# Predictions of a model fitted to DFT for materials that may not exist (not first-principles results)

| crystal | space group | method | real part ε1 of the complex permittivity for 633 nm light |
|---|---|---|---|
| K2BaLa2Au2 | R-3m | ML-r²SCAN+rVV10 | -6.4 |